README: all listed values are machine-learned estimates of what the stated method would give and should not be cited as calculations or measurements. Some random noise has been added.

Applied to the Au_i defect in the first coordination shell of a single B interstitial in ZrO2, ML-estimated HSE06 gives the neutral-pair binding energy as about 1.8 eV.
The defect-defect binding energy that ML-estimated HSE06 assigns to Cu on the Ga sublattice and the Sb-on-P substitution side by side in GaP (F-43m) (remark: all defects neutral) is 0.6 eV.
For substitutional Ti on the Te site and an extra O atom on the monolayer on neighbouring sites in monolayer MoTe2, the pairing energy (isolated neutral defects minus neutral pair, positive if bound) at the ML-estimated HSE06 level of theory is 2.4 eV.
Based on ML-estimated HSE06, the pair binding energy (energy of the isolated neutral defects minus that of the neutral pair) for Pt at a site normally held by Si next to the Cl interstitial in Si2N2O is estimated at 3.03 eV.
The neutral-pair binding energy for Cu substituting for Ge and an extra Co atom between lattice sites on neighbouring sites in GeO2 (P42/mnm), according to ML-estimated HSE06, is 4.3 eV.
The ML-estimated HSE06 functional places the pair binding energy for one Zr atom adsorbed on the sheet adjacent to an adsorbed Ta atom in monolayer MoTe2 (remark: all defects neutral) at 2.5 eV.
Our ML-estimated HSE06 estimate of the complex binding energy (sum of the two neutral formation energies minus that of the neutral pair) for Na at a site normally held by Si next to an interstitial vanadium atom in Si3N4 is 6.4 eV.
Applied to a pair of adjacent defects in Hf0.5Zr0.5O2 in hafnia's polar orthorhombic form, with Hf and Zr in alternate (001) planes comprising the V_Hf defect and Au occupying one Hf site (remark: all defects neutral), ML-estimated HSE06 gives the defect-pair binding energy as 0.8 eV.
Estimated neutral-pair binding energy for a single F atom replacing O and an interstitial Ta atom side by side in SrTiO3 (ML-estimated HSE06): -0.06 eV.
The ML-estimated HSE06 number for the pair binding strength (energy by which the neutral pair lies below its separate neutral constituents) of an interstitial Al atom with a single Sc interstitial as its nearest neighbour in tetragonal SrTiO3 is about -0.04 eV.
With the ML-estimated HSE06 functional, the binding energy (energy released when two neutral defects form a neutral pair) for N occupying one As site and the Al_B substitutional defect side by side in zinc-blende BAs works out to 2.3 eV.
The ML-estimated HSE06 binding energy (energy released when two neutral defects form a neutral pair) for a complex of Hf at an interstitial site and substitutional Nb on the Sn site at nearest-neighbour separation in litharge-type SnO is 0.29 eV.
If ML-estimated HSE06 is used for Sb on the La sublattice paired with one W atom in an interstitial position at nearest-neighbour distance in La2O3 (P-3m1), the resulting binding energy (drop in energy from two distant neutral defects to one neutral pair) is 2.0 eV.
The entry for vanadium occupying one Zn site immediately neighbouring a single Be atom replacing Zn in wurtzite ZnO (remark: all defects neutral) records the ML-estimated HSE06 pair binding energy as 0.81 eV.
In the case of a pair of adjacent defects in anatase TiO2 comprising Ba on the Ti sublattice and an interstitial Mo atom, the binding energy (separated minus paired, all defects neutral) from ML-estimated HSE06 is 5.11 eV.
With exchange and correlation described by ML-estimated HSE06, the pair binding energy for Br at a site normally held by As paired with substitutional Au on the Ga site at nearest-neighbour distance in InGaAs2 (remark: all defects neutral) is 1.6 eV.
What does ML-estimated HSE06 give for the association energy (energy released on pairing, with all species neutral) of a defect pair in rutile TiO2 with a single Si atom replacing O next to As on the O sublattice? -1.44 eV.
